These calculated values have been blurred a little, so none is exact.

The approximate DFT (r2SCAN) data give the E_a for diffusion for diffusion of Ru-site Ag via Ru vacancies in hcp Ru as 5.3 eV.
Method: approximate r²SCAN (VASP, relaxed); property: change in electron Schottky barrier height; structure: S substituting for Ge in plane 5 (site 8, 1 Ge and 3 Si neighbors) at the a-Ti0.50(Si,Ge)0.50/Si0.5Ge0.5 interface, wide sample 3; value: about -0.5 eV.
The table lists the approximate hybrid DFT (HSE06) energy barrier for migration within the (0 0 1) plane for diffusion of interstitial F in ordered zinc-blende InGaAs2 (q=-1) (remark: The lowest form's or the saddle's largest moves, in the smaller cell and then in HSE06, add up to over 0.8 Å, so HSE06's value is less sure) as 0.27 eV.
Property: ΔE_m ([0 1 0] direction); system: diffusion of Ti-site Mg via Ti vacancies in anatase TiO2 (q=-6) (remark: The guest and the vacancy have formal charges of one sign, so they may repel, and be kept together only by the definition); approximate hybrid DFT (HSE06) value: about 1.99 eV.
Q: What is the approximate DFT (r2SCAN) ΔG_seg (bulk → GB) for Ag in Rh at 800 K? A: about -0.58 eV.
For a bilayer with PbO on top of SiH (remark: this method failed a lab check: barrier for holes), the approximate r²SCAN+rVV10 with HSE06 band edges valence-band offset (SiH minus PbO) is about -0.9 eV.
At the approximate hybrid DFT (HSE06) level, the pairing energy (Fermi energy at mid-gap, positive = bound) for an As vacancy neighboring interstitial H (V_As–H_i) in cubic GaAs (remark: v_As–H_i can rearrange into a lower defect; v_As can rearrange into a lower defect) is 1.77 eV.
For Cu2SiS3(010)/RbHoO2(10-14), the approximate r²SCAN+rVV10 interfacial work of separation is about 0.64 J/m².
